Machine-learning estimates, not calculations

| compound | symmetry | case | theory | result |
|---|---|---|---|---|
| rhombohedral lithium tantalate | - | diffusion of interstitial Ge, +2 charge state | ML-estimated r²SCAN | migration barrier 1.59 eV |
| HfO2 (hafnium oxide) | Pca21, #29 | defect pair of H in an interstitial position and a Zr dopant on a Hf site | estimated HSE | binding energy (positive if they attract) (Zr_Hf(0) + H_i(-1) → Zr_Hf–H_i(-1)) 0.11 eV |